Within ML-r2SCAN+rVV10, melt-quenched amorphous 28.2In2O3-47.4SnO2-24.4TiO2 (mol%) (remark: a learned potential made the glass) is found to have a Young's modulus E of 117 GPa. Within ML-r2SCAN+rVV10, melt-quenched amorphous 60.6ZnO-29Ta2O5-10.3WO3 (mol%) (remark: a learned potential made the glass) is found to have a Young's modulus E of 83 GPa. amorphous Hf63Ba31Ti6 oxide was studied in ML-r2SCAN+rVV10 (remark: a learned potential made the glass), where its Young's modulus E equals 87 GPa. Within ML-r2SCAN+rVV10, melt-quenched amorphous 66TiO2-34SrO (mol%) (remark: a learned potential made the glass) is found to have a Young's modulus E of 86 GPa. Within ML-r2SCAN+rVV10, amorphous Si80Mg12Co8 oxide (remark: a learned potential made the glass) is found to have a Young's modulus E of 70 GPa. Within ML-r2SCAN, a-Fe67B26Ta7 (remark: a learned potential made the glass; the modulus is about 15% above a fully relaxed glass's) is found to have a Young's modulus E of 192 GPa. melt-quenched amorphous P24Ga15Te48As13 was studied in ML-r2SCAN+rVV10 (remark: a learned potential made the glass), where its Young's modulus E equals 25.5 GPa. amorphous La43Sn31Y18Ta8 oxide was studied in ML-r2SCAN+rVV10 (remark: a learned potential made the glass), where its Young's modulus E equals 97 GPa. Within ML-r2SCAN, a-Fe82P12Si6 (remark: a learned potential made the glass; the modulus is about 15% above a fully relaxed glass's) is found to have a Young's modulus E of 149 GPa. melt-quenched amorphous 80SnO2-8.1In2O3-11.9WO3 (mol%) was studied in ML-r2SCAN+rVV10 (remark: a learned potential made the glass), where its Young's modulus E equals 115 GPa. melt-quenched amorphous Hf0.83Lu0.12La0.05O0.86N0.703 was studied in ML-r2SCAN+rVV10 (remark: a learned potential made the glass), where its Young's modulus E equals 152 GPa. melt-quenched amorphous Ge11Se61Te28 was studied in ML-r2SCAN+rVV10 (remark: a learned potential made the glass), where its Young's modulus E equals 15.3 GPa.